Within ML-DFT (r2SCAN), Co2Ir3Ni (space group P-62m) is found to have a size of the spin polarisation at Fermi level of 24.8 %.
Within ML-DFT (r2SCAN), PrCu5P2 (space group Immm) is found to have an interband ε2 (1 eV) of 19.5.
Within ML-DFT (r2SCAN), Ag2S6Te (space group P-1) is found to have a r2SCAN gap without the coupling of 0.92 eV.
BaLiP (space group P-62m) (T/K = 300) was studied in ML-r2SCAN+rVV10, where its lattice thermal conductivity in 100 nm grains equals 1.65 W/(m K).
Within ML-r2SCAN+U, Cs4Gd2Fe3BiO12 (space group Cc) is found to have a mean sound speed of 2.55 km/s.
Ba3Ge6Rh12Si2Sr (space group C2/m) was studied in ML-DFT (r2SCAN), where its elastic constant (C13) equals 74 GPa.
O11Tb2Te4 (space group C2/c) was studied in ML-r2SCAN shifted to the HSE06 gap, where its birefringence at long wavelengths equals 0.192.
Ba3N6Si2Sr2 (space group C2/c) (T/K = 300) was studied in ML-DFT (r2SCAN), where its lattice thermal diffusivity equals 1.24 mm²/s.
amorphous Si59H41 at 1.706 g/cm³ was studied in ML-r2SCAN with HSE06's shift (remark: a learned potential made the glass; this method failed a lab check), where its refractive index at 633 nm equals 2.95.
amorphous Ge51Sb18Se31 was studied in ML-r2SCAN+rVV10 (remark: a learned potential made the glass), where its mean coordination equals 3.2.
Cu2Ir9Te (space group P4/mmm) was studied in ML-DFT (r2SCAN), where its estimated band gap with spin-orbit coupling equals 0.00 eV.
CoCrCuS4 (space group P21) was studied in ML-DFT (r2SCAN), where its interband ε2 (2 eV) equals 11.0.
Within ML-DFT (r2SCAN), Hf2N2O (space group P-3m1) is found to have a mean longitudinal polar phonon of 74.8 meV.
Within ML-DFT (r2SCAN), Ru4ZnZr5 (space group P4/mmm) is found to have an interband ε2 (1.25 eV) of 34.7.
O7Sn2Sr3 (space group I4/mmm) was studied in ML-r2SCAN shifted to the HSE06 gap, where its birefringence at long wavelengths equals 0.0164.
Ag2In3SrZn3 (space group P-62m) was studied in ML-DFT (r2SCAN), where its resistivity times mean free path along best axis equals 12.7 ×10⁻¹⁶ Ω m².